Rough figures, taken from calculations and perturbed at random.

This section concerns tin sitting on gallium or indium sites where the In0.25Ga0.75N layer meets the underlying GaN(0001) (areal density 0.95 × 10¹⁴ cm⁻²), whose dopant energy at the interface relative to that in bulk In0.25Ga0.75N in approximate DFT-r2SCAN is -0.2 eV.
According to approximate DFT-HSE06, the energy of segregation from the germanium interior to the interface for a substitutional Pb impurity (Ge or Si site) at the Ge-on-Si(111) interface (areal density 1.95 × 10¹⁴ cm⁻²) equals -0.10 eV.
Approximate DFT-HSE06 | In in place of Ge or Si at the interface of Ge on Si(110) (1.59×10¹⁴ per cm²) | energy of segregation from the germanium interior to the interface | about 0.05 eV
Estimated energy of segregation from the germanium interior to the interface for S substituting for Ge or Si at the interface between Si0.5Ge0.5 and the Ge(001) substrate (areal density 1.55 × 10¹⁴ cm⁻²) (remark: the alloy is an ordered stand-in) (approximate DFT-HSE06): -0.29 eV.
Checked the approximate DFT-HSE06 energy of segregation from the silicon interior to the interface for lead substituted for germanium or silicon at the interface of Si0.75Ge0.25 grown on Si(001) (areal density 1.69 × 10¹⁴ cm⁻²) (remark: the alloy is an ordered stand-in) and got -0.02 eV.
We consider selenium substituted for germanium or silicon at the interface of Si0.5Ge0.5 grown on Si(111) (areal density 0.65 × 10¹⁴ cm⁻²) (remark: the alloy is an ordered stand-in), for which the approximate DFT-r2SCAN dopant energy at the interface relative to that in bulk Si0.5Ge0.5 is about 0.0 eV.
Note that the approximate DFT-HSE06 energy of segregation from the silicon interior to the interface for sulfur substituted for germanium or silicon at the interface of Si0.75Ge0.25 grown on Si(001) (areal density 1.69 × 10¹⁴ cm⁻²) (remark: the alloy is an ordered stand-in) is -0.06 eV.
Estimated energy of segregation from the germanium interior to the interface for a substitutional Tl impurity (Ge or Si site) at the Ge-on-Si(110) interface (areal density 0.8 × 10¹⁴ cm⁻²) (approximate DFT-r2SCAN): -0.01 eV.
Turning to Sb in place of N at the interface of AlN on GaN(0001) (2.85×10¹⁴ per cm²), the approximate DFT-r2SCAN dopant energy at the interface relative to that in bulk GaN amounts to 0.06 eV.
Question: For a substitutional Zn impurity (Ge or Si site) at the Ge-on-Si(110) interface (areal density 1.59 × 10¹⁴ cm⁻²), what is the energy of segregation from the silicon interior to the interface in approximate DFT-HSE06? Answer: -0.9 eV.
Method: approximate DFT-r2SCAN; property: dopant energy at the interface relative to that in bulk In0.25Ga0.75N; structure: boron sitting on gallium or indium sites where the In0.25Ga0.75N layer meets the underlying GaN(0001) (areal density 2.85 × 10¹⁴ cm⁻²); value: about 0.01 eV.
Note that the approximate DFT-r2SCAN dopant energy at the interface relative to that in bulk Si0.5Ge0.5 for Cu as an interstitial at the interface of Si0.5Ge0.5 on Si(110) (0.6×10¹⁴ per cm²) (remark: the alloy is an ordered stand-in) is -0.1 eV.
